compound  theory  remark  result
a-Ge<sub>0.15</sub>As<sub>0.35</sub>Te<sub>0.5</sub>  ML-r2SCAN+D3  a learned potential made the glass  predicted energy gap excluding band tails 1.04 eV
amorphous Si57Mg34Ta9 oxide  ML-DFT-HSE06  a learned potential made the glass  predicted gap with tail states 5.33 eV
a-Si<sub>0.55</sub>La<sub>0.38</sub>Ta<sub>0.07</sub>O<sub>1.845</sub>  ML-DFT-r2SCAN  a learned potential made the glass  predicted gap with tail states 4.42 eV
amorphous Ge23Si2Ga6Se59Te10  ML-r2SCAN+D3  a learned potential made the glass  predicted energy gap excluding band tails 1.52 eV
a-Ge<sub>0.09</sub>As<sub>0.23</sub>Te<sub>0.54</sub>Se<sub>0.14</sub>  ML-DFT-HSE06  a learned potential made the glass  predicted energy gap excluding band tails 1.46 eV
amorphous Si80Mg14Ti6 oxide  ML-DFT-r2SCAN  a learned potential made the glass  predicted gap with tail states 3.29 eV
amorphous La47Si41Y12 oxynitride with 28% N  ML-DFT-HSE06  a learned potential made the glass  predicted gap with tail states 4.10 eV
a-Ga<sub>0.64</sub>Y<sub>0.29</sub>Sr<sub>0.07</sub>O<sub>1.465</sub>  ML-DFT-r2SCAN  a learned potential made the glass  predicted gap with tail states 3.56 eV
amorphous Si68Al23Sc9 oxynitride with 14% N  ML-DFT-HSE06  a learned potential made the glass  predicted gap with tail states 4.73 eV
a-Si<sub>0.57</sub>Zr<sub>0.43</sub>O<sub>2</sub>  ML-DFT-r2SCAN  a learned potential made the glass  predicted gap with tail states 4.19 eV
a-Si<sub>0.65</sub>Ti<sub>0.27</sub>La<sub>0.08</sub>O<sub>1.96</sub>  ML-DFT-r2SCAN  a learned potential made the glass  predicted gap with tail states 3.37 eV
a-Al<sub>0.17</sub>As<sub>0.39</sub>Se<sub>0.14</sub>S<sub>0.3</sub>  ML-r2SCAN+D3  a learned potential made the glass  predicted energy gap excluding band tails 1.77 eV
a-SiYTiO<sub>x</sub>N<sub>y</sub> (Si:Y:Ti = 65:22:13, O:N = 63:37)  ML-DFT-HSE06  a learned potential made the glass  predicted gap with tail states 3.36 eV
a-Ga<sub>0.07</sub>Si<sub>0.1</sub>As<sub>0.2</sub>Se<sub>0.63</sub>  ML-r2SCAN+D3  a learned potential made the glass  predicted energy gap excluding band tails 1.82 eV
a-Si<sub>0.64</sub>Ta<sub>0.32</sub>Ti<sub>0.04</sub>O<sub>2.16</sub>  ML-DFT-HSE06  a learned potential made the glass  predicted gap with tail states 5.15 eV
amorphous Mg65Y30Si5 oxide  ML-DFT-HSE06  a learned potential made the glass  predicted gap with tail states 4.67 eV
a-Si<sub>0.5</sub>Hf<sub>0.41</sub>Sc<sub>0.09</sub>O<sub>1.955</sub>  ML-DFT-HSE06  a learned potential made the glass  predicted gap with tail states 5.57 eV
(SiO$_{2}$)$_{0.837}$(Sc$_{2}$O$_{3}$)$_{0.087}$(Y$_{2}$O$_{3}$)$_{0.076}$ glass  ML-DFT-HSE06  a learned potential made the glass  predicted gap with tail states 5.82 eV
a-Ga<sub>0.15</sub>Si<sub>0.39</sub>S<sub>0.46</sub>  ML-r2SCAN+D3  a learned potential made the glass  predicted energy gap excluding band tails 1.91 eV
a-SiMgO<sub>x</sub>N<sub>y</sub> (Si:Mg = 61:39, O:N = 68:32)  ML-DFT-HSE06  a learned potential made the glass  predicted gap with tail states 4.28 eV
a-Ge<sub>0.24</sub>Si<sub>0.12</sub>Te<sub>0.54</sub>Se<sub>0.1</sub>  ML-DFT-HSE06  a learned potential made the glass  predicted energy gap excluding band tails 1.46 eV
a-Si<sub>0.63</sub>Ta<sub>0.37</sub>O<sub>2.185</sub>  ML-DFT-HSE06  a learned potential made the glass  predicted gap with tail states 5.23 eV
a-SiMgYO<sub>x</sub>N<sub>y</sub> (Si:Mg:Y = 63:20:17, O:N = 73:27)  ML-DFT-HSE06  a learned potential made the glass  predicted gap with tail states 4.56 eV
amorphous Al53Sc28Se19 oxide  ML-DFT-r2SCAN  a learned potential made the glass  predicted gap with tail states 3.66 eV
a-AlLaSiO<sub>x</sub>N<sub>y</sub> (Al:La:Si = 40:36:24, O:N = 79:21)  ML-DFT-r2SCAN  a learned potential made the glass  predicted gap with tail states 3.20 eV
amorphous Ge20Se60Ga20  ML-r2SCAN+D3  a learned potential made the glass  predicted energy gap excluding band tails 1.71 eV
a-Se–S (80 at.% Se and 20 at.% S)  ML-r2SCAN+D3  a learned potential made the glass  predicted energy gap excluding band tails 1.75 eV
a-SiAlLaO<sub>x</sub>N<sub>y</sub> (Si:Al:La = 43:34:23, O:N = 87:13)  ML-DFT-HSE06  a learned potential made the glass  predicted gap with tail states 4.67 eV
a-Ga<sub>0.16</sub>S<sub>0.84</sub>  ML-r2SCAN+D3  a learned potential made the glass  predicted energy gap excluding band tails 1.71 eV
a-Pd<sub>0.21</sub>Se<sub>0.79</sub>  ML-r2SCAN+D3  a learned potential made the glass  predicted energy gap excluding band tails 1.49 eV
a-Si<sub>0.6</sub>Sr<sub>0.2</sub>Al<sub>0.17</sub>Ti<sub>0.03</sub>O<sub>1.715</sub>  ML-DFT-HSE06  a learned potential made the glass  predicted gap with tail states 5.00 eV
amorphous Si61Sr23Mg16 oxynitride with 23% N  ML-DFT-r2SCAN  a learned potential made the glass  predicted gap with tail states 3.48 eV